Rough figures, taken from calculations and perturbed at random

formula & system & functional & binding energy ((C(O)–Li(i))^1- from C(O)^2- + Li(i)^1+, positive means attraction) [eV] \\
\hline
baddeleyite-type HfO2 & C–Li complex (C(O)–Li(i)) & approximate HSE06 & 1 \\